Machine-learning estimates, not calculations

Within estimated r2SCAN+rVV10, tetragonal SnO2(100) on top of tetragonal CdAs2(100) is found to have a W_sep of 0.8 J/m².
Within estimated r2SCAN+rVV10, Pt3Sn(111) on TiB(101) (FeB structure) (remark: this method has passed no lab check, and failed one on pairs that react) is found to have a W_sep of 3.6 J/m².
Within estimated r2SCAN+rVV10, Im-3m Na(110) on F-43m InSb(110) (remark: this method failed a lab check: work of separation) is found to have a W_sep of 1.1 J/m².
half-Heusler VFeSb(110) on top of tetragonal Ba2CaWO6(112) was studied in estimated r2SCAN+rVV10, where its W_sep equals 1.9 J/m².
K(110) on GeO2(101) (rutile structure) was studied in estimated r2SCAN+rVV10 (remark: this method failed a lab check: a work of adhesion's change between two substrates), where its W_sep equals 1.3 J/m².
P63/mmc PtSn(10-10) on P63/mmc Hf2S(10-12) was studied in estimated r2SCAN+rVV10, where its W_sep equals 2.8 J/m².
Within estimated r2SCAN+rVV10, chalcopyrite MgGeP2(110) on top of cubic Li2Te(111) is found to have a W_sep of 0.4 J/m².
Within estimated r2SCAN+rVV10, cubic ScSb(100) on top of orthorhombic AuSn4(010) is found to have a W_sep of 0.8 J/m².
Cd(0001)/ruthenium diboride-structured RuB2(110) was studied in estimated r2SCAN+rVV10 (remark: this method has passed no lab check, and failed one on pairs that react), where its W_sep equals 1.9 J/m².
Within estimated r2SCAN+rVV10, delafossite CuCrO2(1-102) on top of sulvanite-type Cu3TaTe4(100) is found to have a W_sep of 0.7 J/m².
I4/mmm Y2BiO2(103) on R32 Ni3S2(01-12) was studied in estimated r2SCAN+rVV10, where its W_sep equals 1.7 J/m².
Within estimated r2SCAN+rVV10, rhombohedral Bi(0001) on top of hexagonal AlN(10-10) (remark: this method failed a lab check: work of separation) is found to have a W_sep of 0.6 J/m².